Estimates for ideal, clean interfaces

We ran ML-estimated r2SCAN+rVV10 on the antiperovskite Ti3AlN (100)/bcc vanadium (110) interface and found that its work per unit area to separate the interface into two free surfaces is 3.97 J/m^2. When Fm-3m Ag(100) on R-3m KErTe2(10-11) is calculated with ML-estimated r2SCAN+rVV10 (remark: this method failed a lab check: work of separation), the work per unit area to separate the interface into two free surfaces is 0.61 J/m^2. When P4/nmm CuMnAs(100) on C2/c Ba2ZnO3(010) is calculated with ML-estimated r2SCAN+rVV10 (remark: this method failed a lab check: work of separation), the work per unit area to separate the interface into two free surfaces is 0.7 J/m^2. We ran ML-estimated r2SCAN+rVV10 on the tetragonal silver tetrafluoroaurate (100)/tetragonal barium molybdate (001) interface and found that its work per unit area to separate the interface into two free surfaces is 0.57 J/m^2. When lead (001) bonded to Mo-ended A15-structured trimolybdenum silicide (001) is calculated with ML-estimated r2SCAN+rVV10 (remark: this method has passed no lab check, and failed one on pairs that react), the reversible work per unit area to separate the interface into two free surfaces is 1.98 J/m^2. When the cubic iridium (110)/hexagonal Hf5Si3 (0001) interface is calculated with ML-estimated r2SCAN+rVV10, the work per unit area to separate the interface into two free surfaces is 6.54 J/m^2. We ran ML-estimated r2SCAN+rVV10 on the hexagonal Nb3Se4 (10-10)/hexagonal manganese bismuth (10-10) interface and found that its work per unit area to separate the interface into two free surfaces is 0.91 J/m^2. We ran ML-estimated r2SCAN+rVV10 on Fm-3m HoS(100) on Pm-3m LaZn(100) and found that its work per unit area to separate the interface into two free surfaces is 1.61 J/m^2.